# Neural-network predictions for possibly hypothetical materials (not simulated directly)

formula	space group	method	estimated band gap [eV]
Ba2SbTe3	Pnma, No. 62	ML-HSE06	0.08
CuZnGe	F-43m, No. 216	ML-HSE06	0.00
Ag5Pd4Ga5CrTe15	Cm, No. 8	ML-HSE06	0.00
ordered In0.25Al0.75Bi	P-43m, No. 215	ML-HSE06+D3	0.46